Q: What does ML-DFT-r2SCAN give for amorphous SiO2/HfO2 with an oxide layer of 50% Ce and 50% La (remark: a learned potential made the glass; this method failed a lab check; the HfO2 is largely crystalline)?
A: The threshold shift is -0.54 V.

Task: estimate the ML-DFT-r2SCAN result for amorphous SiO<sub>2</sub>/HfO<sub>2</sub> with a mixed-oxide dipole layer (75% Ti, 25% U) (remark: a learned potential made the glass; this method failed a lab check; the HfO2 is largely crystalline).
Answer: threshold shift -0.18 V

Task: estimate the ML-DFT-r2SCAN result for amorphous SiO<sub>2</sub>/HfO<sub>2</sub> with a mixed-oxide dipole layer (50% La, 50% Ti) (remark: a learned potential made the glass; this method failed a lab check; the HfO2 is largely crystalline).
Answer: threshold shift -0.35 V

Q: What does ML-DFT-r2SCAN give for amorphous SiO<sub>2</sub>/HfO<sub>2</sub> with a mixed-oxide dipole layer (75% Zr, 25% Te) (remark: a learned potential made the glass; this method failed a lab check; the HfO2 is largely crystalline)?
A: The threshold shift is -0.31 V.

Q: What does ML-DFT-r2SCAN give for amorphous SiO<sub>2</sub>/HfO<sub>2</sub> with a mixed-oxide dipole layer (75% Al, 25% Tl) (remark: a learned potential made the glass; this method failed a lab check; the HfO2 is largely crystalline)?
A: The threshold shift is -0.31 V.

Q: What does ML-DFT-r2SCAN give for a-SiO<sub>2</sub>/TiO_x/a-HfO<sub>2</sub> (3.6×10¹⁴ Ti atoms/cm² in the interlayer) (remark: a learned potential made the glass; this method failed a lab check; the HfO2 is largely crystalline)?
A: The threshold shift is -0.09 V.

Task: estimate the ML-DFT-r2SCAN result for amorphous SiO<sub>2</sub>/HfO<sub>2</sub> with a mixed-oxide dipole layer (50% Ge, 50% Sr) (remark: a learned potential made the glass; this method failed a lab check; the HfO2 is largely crystalline).
Answer: threshold shift -0.63 V

Q: What does ML-DFT-r2SCAN give for amorphous SiO<sub>2</sub>/HfO<sub>2</sub> with a mixed-oxide dipole layer (75% Pr, 25% Sm) (remark: a learned potential made the glass; this method failed a lab check; the HfO2 is largely crystalline)?
A: The threshold shift is -0.59 V.

Q: What does ML-DFT-r2SCAN give for amorphous SiO<sub>2</sub>/HfO<sub>2</sub> with a mixed-oxide dipole layer (75% W, 25% Te) (remark: a learned potential made the glass; this method failed a lab check; the HfO2 is largely crystalline)?
A: The threshold shift is -0.54 V.

Q: What does ML-DFT-r2SCAN give for amorphous SiO<sub>2</sub>/HfO<sub>2</sub> with a mixed-oxide dipole layer (75% Ce, 25% Ac) (remark: a learned potential made the glass; this method failed a lab check; the HfO2 is largely crystalline)?
A: The threshold shift is -0.51 V.

Q: What does ML-DFT-r2SCAN give for amorphous SiO<sub>2</sub>/HfO<sub>2</sub> with a mixed-oxide dipole layer (75% Dy, 25% B) (remark: a learned potential made the glass; this method failed a lab check; the HfO2 is largely crystalline)?
A: The threshold shift is -0.31 V.

Task: estimate the ML-DFT-r2SCAN result for a-SiO<sub>2</sub>/TbO_x/a-HfO<sub>2</sub> (10.9×10¹⁴ Tb atoms/cm² in the interlayer) (remark: a learned potential made the glass; this method failed a lab check; the HfO2 is largely crystalline).
Answer: threshold shift -0.41 V

Q: What does ML-DFT-r2SCAN give for an amorphous SiO<sub>2</sub>/HfO<sub>2</sub> stack with a layer of zirconium oxide (remark: a learned potential made the glass; this method failed a lab check; the HfO2 is largely crystalline)?
A: The threshold shift is -0.09 V.

Task: estimate the ML-DFT-r2SCAN result for amorphous SiO2/HfO2 with an oxide layer of 75% Yb and 25% Dy (remark: a learned potential made the glass; this method failed a lab check; the HfO2 is largely crystalline).
Answer: threshold shift -0.30 V

Q: What does ML-DFT-r2SCAN give for amorphous SiO<sub>2</sub>/HfO<sub>2</sub> with a mixed-oxide dipole layer (50% Ca, 50% Mo) (remark: a learned potential made the glass; this method failed a lab check; the HfO2 is largely crystalline)?
A: The threshold shift is -0.52 V.

Q: What does ML-DFT-r2SCAN give for amorphous SiO<sub>2</sub>/HfO<sub>2</sub> with a mixed-oxide dipole layer (50% La, 50% Be) (remark: a learned potential made the glass; this method failed a lab check; the HfO2 is largely crystalline)?
A: The threshold shift is -0.36 V.